# Estimates from a network trained on simulations for real and hypothetical materials (not calculations)

With ML-r2SCAN+rVV10, we obtain for Ca4Bi2O(001) [I4/mmm] deposited on TlInS2(0001) [P6_3/mmc] (remark: this method failed a lab check) an ideal work of separation of 0.40 J m-2.
Calculations on Sn3Sb2SeI4 in R3m with ML-HSE06 with spin-orbit coupling where it matters, averaged at 300 K, over all directions yield an average effective mass of holes with the HSE06 hybrid functional of 0.278 m0.
With ML-r2SCAN+rVV10, we obtain for C8H3F2NO in P2_12_12_1 a bulk modulus B of 12.6 GPa.
Calculations on CsNaCaMg2PtF12 in P-1 (temperature: 300 K) with ML-r2SCAN+rVV10 yield a phonon thermal conductivity of the isotopically pure crystal of 1.34 W/m-K.
Calculations on LiF(100) [Fm-3m] deposited on Ca2GeO4(100) [Pnma] with ML-r2SCAN+rVV10 (remark: this method failed a lab check) yield an ideal work of separation of 0.70 J m-2.
Calculations on amorphous Sb74Sc26 oxide with ML-DFT (r2SCAN) (remark: a learned potential made the glass) yield a formation energy of -2.18 eV atom⁻¹.
Calculations on RbBrF4 in I4/mcm with ML-hybrid DFT (HSE06) yield an electronic part of the relative permittivity (ε_el) of 2.17.
With ML-DFT (r2SCAN), we obtain for Sc5Sn3 on Si(111), with segregated P an energy per unit interface area of -0.16 J m-2.
With ML-r2SCAN on a learned potential's paths, we obtain for Rh_i migration in La2NiRh10 in I4/mmm (path: the easiest) a migration energy of 0.71 eV.
With ML-DFT (r2SCAN), we obtain for K3Rh(PO4)2 in P-3 a predicted band gap E_g of 2.39 eV.
Calculations on Mn4As6ON12 in P63 with ML-DFT (r2SCAN) (remark: without LO-TO splitting) yield a top zone-centre optical mode of 976 cm⁻¹.
With an ML model of a dielectric-dependent hybrid with spin–orbit coupling, we obtain for the Sr0.5Pb0.5TiO3/KNbO3 interface (substrate: K0.5Ag0.5TaO3(001)) (remark: this method failed a lab check) a valence band offset (Sr0.5Pb0.5TiO3 relative to KNbO3) of 0.90 eV.
Calculations on Sr3Ir deposited on a-HfO2 with ML-DFT (r2SCAN) (remark: a learned potential made the glass; this method failed a lab check) yield an effective metal work function of 3.24 eV.
With ML-r2SCAN+rVV10, we obtain for P4/nmm CaHI(001) on 4H SiC(10-10) (remark: this method failed a lab check) an ideal work of separation of 0.30 J m-2.
Calculations on crystalline HfVN2 deposited on a-HfO2, with 2 O/nm² at the interface with ML-DFT (r2SCAN) (remark: a learned potential made the glass) yield an unrelaxed W_sep of 3.77 J m-2.
With ML-DFT (r2SCAN), we obtain for Hf8Ti8Mn7FeIr8 in P4mm a free-carrier plasma frequency of 2.93 eV.